Estimates for ideal, clean interfaces

According to estimated r²SCAN+rVV10, tetragonal AcOBr(001) with a tetragonal MoB(001) overlayer (remark: this method failed a lab check: work of separation) has a work of separation of 0.56 J/m².

According to estimated r²SCAN+rVV10, Pd(111) on GeO2(110) (rutile structure) (remark: this method failed a lab check: a work of adhesion's change between two substrates) has a work of separation of 1.09 J/m².

According to estimated r²SCAN+rVV10, orthorhombic BaZnOS(011) with a D03 Fe₃Si(111) overlayer (remark: this method failed a lab check: work of separation) has a work of separation of 1.89 J/m².

At the estimated r²SCAN+rVV10 level, pyrochlore Bi₂Ir₂O₇(110) with an orthorhombic CuSe₂(010) overlayer shows a work of separation of 1.37 J/m².

According to estimated r²SCAN+rVV10, Pnma Ir2Si(001) on I-42d CuInTe2(110) (remark: this method failed a lab check: work of separation) has a work of separation of 1.83 J/m².

At the estimated r²SCAN+rVV10 level, tetragonal Bi₂OS₂(001) with a hexagonal TiB₂(101̄2) overlayer (remark: this method failed a lab check: work of separation) shows a work of separation of 2.5 J/m².

According to estimated r²SCAN+rVV10, the interface between Ir(001) and rutile-type SnO₂(100) (remark: this method failed a lab check: a work of adhesion's change between two substrates) has a work of separation of 2.39 J/m².

At the estimated r²SCAN+rVV10 level, scheelite-type CaZnF₄(001) with a body-centered tetragonal Pa(101) overlayer (remark: this method failed a lab check: work of separation) shows a work of separation of 2.22 J/m².

At the estimated r²SCAN+rVV10 level, face-centered cubic Pd(111) with an orthorhombic Nb₃B₄(001) overlayer shows a work of separation of 5.05 J/m².

At the estimated r²SCAN+rVV10 level, hexagonal Hf(101̄0) with a cubic Ir(110) overlayer shows a work of separation of 6.35 J/m².

According to estimated r²SCAN+rVV10, γ-Ca₂GeO₄(100) with a body-centered cubic W(100) overlayer (remark: this method failed a lab check: work of separation) has a work of separation of 1.22 J/m².

At the estimated r²SCAN+rVV10 level, the interface between Ce(001) and B-terminated aluminium diboride-type AlB₂(0001) (remark: this method has passed no lab check, and failed one on pairs that react) shows a work of separation of 3.86 J/m².

At the estimated r²SCAN+rVV10 level, tetragonal Ni₃P(110) with a monoclinic Pt₆Si₅(001) overlayer shows a work of separation of 2.82 J/m².

According to estimated r²SCAN+rVV10, hexagonal InGaO₃(101̄2) with a cubic BP(110) overlayer has a work of separation of 2.54 J/m².

At the estimated r²SCAN+rVV10 level, I4/mcm W5Si3(110) on P63/mmc Lu(0001) shows a work of separation of 3.84 J/m².

At the estimated r²SCAN+rVV10 level, TaN(101̄0) (P6̄2m) with a cubic MgAu(110) overlayer shows a work of separation of 2.74 J/m².

According to estimated r²SCAN+rVV10, Cmcm FeAl6(100) on Fm-3m ZrC(100) has a work of separation of 2.38 J/m².

At the estimated r²SCAN+rVV10 level, I4/mmm Sr2TiO4(001) on Pm-3m SrMnO3(100) shows a work of separation of 2.97 J/m².

At the estimated r²SCAN+rVV10 level, tetragonal CdZnTe₂(100) [zincblende (110)] with a tetragonal Ta₂Se(001) overlayer (remark: this method failed a lab check: work of separation) shows a work of separation of 0.29 J/m².

At the estimated r²SCAN+rVV10 level, rhombohedral KYS₂(0001) with a rhombohedral Al₄C₃(0001) overlayer shows a work of separation of 0.26 J/m².

According to estimated r²SCAN+rVV10, Pm-3m YPt3(100) on I41/a BaMoO4(001) (remark: this method failed a lab check: work of separation) has a work of separation of 1.23 J/m².

At the estimated r²SCAN+rVV10 level, Pm-3m KMgH3(110) on Pmc21 ScAlN2(110) [wurtzite (10-10)] shows a work of separation of 1.12 J/m².

According to estimated r²SCAN+rVV10, cubic TiC(100) with a cubic LaMg₂(100) overlayer has a work of separation of 2.2 J/m².

According to estimated r²SCAN+rVV10, tetragonal BaS₃(001) with a scheelite ZrGeO₄(001) overlayer has a work of separation of 0.52 J/m².

At the estimated r²SCAN+rVV10 level, cubic RbCl(110) with a cubic V₃Si(110) overlayer (remark: this method failed a lab check: work of separation) shows a work of separation of 0.82 J/m².

According to estimated r²SCAN+rVV10, Fm-3m Au(111) on Fm-3m Th(111) has a work of separation of 3.37 J/m².

According to estimated r²SCAN+rVV10, Fm-3m Pb(111) on P-3m1 La2O3(01-11) (remark: this method failed a lab check: work of separation) has a work of separation of 0.54 J/m².

According to estimated r²SCAN+rVV10, Pnma Ni2Ge(001) on Fm-3m La(110) has a work of separation of 3.42 J/m².

At the estimated r²SCAN+rVV10 level, tetragonal NbPd₃(001) with a tetragonal Ti₅Se₄(100) overlayer shows a work of separation of 1.87 J/m².

At the estimated r²SCAN+rVV10 level, Fm-3m BaF2(110) on P3121 GeO2(10-11) shows a work of separation of 0.83 J/m².

At the estimated r²SCAN+rVV10 level, rhombohedral KErTe₂(101̄1) with a γ-Ni(111) overlayer (remark: this method failed a lab check: work of separation) shows a work of separation of 1.09 J/m².

At the estimated r²SCAN+rVV10 level, P-6m2 MoP(0001) on P4/mcc NbTe4(110) shows a work of separation of 2.7 J/m².